# Values estimated by a neural network for materials that may not exist

[ML-r2SCAN shifted to the HSE06 gap] trigonal KMnPuO₆ [P312]: direct optical absorption coefficient α at λ = 589 nm = 0 per μm
[ML-r2SCAN+rVV10 shifted to the HSE06 gap] hexagonal Ba₃LuAs₃ [P6₃/m]: direct optical absorption coefficient α at λ = 589 nm = 14 per μm
[ML-r2SCAN+rVV10 shifted to the HSE06 gap] trigonal Lu₂SiI₂ [P3̄m1]: direct optical absorption coefficient α at λ = 589 nm = 23 per μm
[ML-r2SCAN+U shifted to the HSE06 gap] Rb4U3O10 [Cmmm]: direct optical absorption coefficient α at λ = 589 nm = 0 per μm
[ML-r2SCAN shifted to the HSE06 gap] monoclinic K₂CaHfO₄ [P2/m]: direct optical absorption coefficient α at λ = 589 nm = 0 per μm
[ML-r2SCAN shifted to the HSE06 gap] cubic Hf₇VPd₈InSn₇ [F4̄3m]: direct optical absorption coefficient α at λ = 589 nm = 45 per μm
[ML-r2SCAN shifted to the HSE06 gap] Tb2Mn2O3S2 [I4/mmm]: direct optical absorption coefficient α at λ = 589 nm = 0 per μm
[ML-r2SCAN shifted to the HSE06 gap] tetragonal Li₆MoN₄ [P4₂/nmc]: direct optical absorption coefficient α at λ = 589 nm = 0 per μm
[ML-r2SCAN+rVV10 shifted to the HSE06 gap] cubic KRb₂Tl₂InSb₂Cl₁₂ [Fm3̄m]: direct optical absorption coefficient α at λ = 589 nm = 0 per μm
[ML-r2SCAN+rVV10 shifted to the HSE06 gap] tetragonal K₂SrTa₂O₇ [I4/mmm]: direct optical absorption coefficient α at λ = 589 nm = 0 per μm
[ML-r2SCAN shifted to the HSE06 gap] orthorhombic Y₃SbO₇ [C222₁]: direct optical absorption coefficient α at λ = 589 nm = 0 per μm
[ML-r2SCAN+rVV10 shifted to the HSE06 gap] tetragonal K₈H₅F₃ [I4̄]: direct optical absorption coefficient α at λ = 589 nm = 0 per μm
[ML-r2SCAN+U shifted to the HSE06 gap] monoclinic K₃Co₂F₇ [C2]: direct optical absorption coefficient α at λ = 589 nm = 0 per μm
[ML-r2SCAN shifted to the HSE06 gap] Cs3KAu4 [Pmmm]: direct optical absorption coefficient α at λ = 589 nm = 6 per μm
[ML-r2SCAN shifted to the HSE06 gap] Cr4O3(AsO4)2 [P-1]: direct optical absorption coefficient α at λ = 589 nm = 0 per μm
[ML-r2SCAN+rVV10 shifted to the HSE06 gap] orthorhombic La₂FeBiO₆ [Pmc2₁]: direct optical absorption coefficient α at λ = 589 nm = 0 per μm
[ML-r2SCAN shifted to the HSE06 gap] Zn2TiO4 [P4322]: direct optical absorption coefficient α at λ = 589 nm = 0 per μm
[ML-r2SCAN shifted to the HSE06 gap] tetragonal Ba₄PtO₆ [P4₂/mnm]: direct optical absorption coefficient α at λ = 589 nm = 0 per μm
[ML-r2SCAN+U shifted to the HSE06 gap] triclinic Li₂Fe(PtO₃)(VO₄) [P1̄]: direct optical absorption coefficient α at λ = 589 nm = 0 per μm
[ML-r2SCAN shifted to the HSE06 gap] monoclinic K₃ZrF₇ [Cm]: direct optical absorption coefficient α at λ = 589 nm = 0 per μm
[ML-r2SCAN shifted to the HSE06 gap] monoclinic Mg₁₆Ge₇Si₈CN₃₂ [Cm]: direct optical absorption coefficient α at λ = 589 nm = 0 per μm
[ML-r2SCAN+rVV10 shifted to the HSE06 gap] orthorhombic Hg₂SiO₄ [Fddd]: direct optical absorption coefficient α at λ = 589 nm = 0 per μm
[ML-r2SCAN shifted to the HSE06 gap] NbAl9PtC2O14 [P312]: direct optical absorption coefficient α at λ = 589 nm = 0 per μm
[ML-r2SCAN shifted to the HSE06 gap + SOC] hexagonal LiAcHf₂N₄ [P6̄2m]: direct optical absorption coefficient α at λ = 589 nm = 5 per μm
[ML-r2SCAN+U shifted to the HSE06 gap] rhombohedral MgCrNi₃Ge₄H₆O₁₆ [R3m]: direct optical absorption coefficient α at λ = 589 nm = 0 per μm
[ML-r2SCAN+rVV10 shifted to the HSE06 gap] monoclinic AsSnS₂I [C2/m]: direct optical absorption coefficient α at λ = 589 nm = 12 per μm
[ML-r2SCAN+rVV10 shifted to the HSE06 gap] monoclinic Ba₂Al₂Te₅ [C2/c]: direct optical absorption coefficient α at λ = 589 nm = 0 per μm
[ML-r2SCAN shifted to the HSE06 gap] monoclinic ZnPu(PO₄)₂ [C2/m]: direct optical absorption coefficient α at λ = 589 nm = 0 per μm
[ML-r2SCAN+U shifted to the HSE06 gap] triclinic Ag₅Mg₄MnO₁₀ [P1̄]: direct optical absorption coefficient α at λ = 589 nm = 8 per μm
[ML-r2SCAN+U shifted to the HSE06 gap] rhombohedral ZnCr₂TiS₆ [R3]: direct optical absorption coefficient α at λ = 589 nm = 21 per μm
[ML-r2SCAN shifted to the HSE06 gap] monoclinic Ag₃ScRh₂O₆ [C2/m]: direct optical absorption coefficient α at λ = 589 nm = 0 per μm
[ML-r2SCAN shifted to the HSE06 gap] K3PO3Se [R3c]: direct optical absorption coefficient α at λ = 589 nm = 0 per μm